Properties predicted by machine learning for materials that may not exist

crystal & space group & case & theory & energy cost of swapping two nearby atoms [eV] \\
\hline
LaN6Sc5 & C2/m & Sc and La on each other's sites, charge: 0 & ML-r2SCAN & -0.37 \\
Er3Na4NdTe8 & R-3m & Er and Nd on each other's sites, charge: 0 & ML-r2SCAN+rVV10 & -0.07 \\
Ag4Sc5Zn & P4/mmm & Zn and Ag on each other's sites, charge: 0 & ML-r2SCAN & -0.06 \\
Ni3Cu2 & I4/mmm & Cu and Ni on each other's sites, charge: 0 & ML-r2SCAN & -0.16 \\
O15Ra5Ta4 & P-3m1 & Ra and Ta on each other's sites, charge: 0 & ML-r2SCAN & 5.49 \\
Al24Fe3Rh4Sb8 & Immm & Rh and Al on each other's sites, charge: 0 & ML-r2SCAN & 2.04 \\
ScAl3C3 & P63/mmc & Al and Sc on each other's sites, charge: 0 & ML-r2SCAN & 2.91 \\
Nb3Pd2Cu & P4/mmm & Cu and Pd on each other's sites, charge: 0 & ML-r2SCAN & -0.01 \\
Li4Pm2TlAl & R-3m & Tl and Pm on each other's sites, charge: 0 & ML-r2SCAN & 2.13 \\
LiRuF7 & P63/mcm & Li and Ru on each other's sites, charge: 0 & ML-r2SCAN+rVV10 & 4.13 \\
Mg4PdSr & Cmcm & Mg and Pd on each other's sites, charge: 0 & ML-r2SCAN & 0.94 \\
MgCu2-type Co2Gd & - & Gd and Co on each other's sites, charge: 0 & ML-r2SCAN & 2.42 \\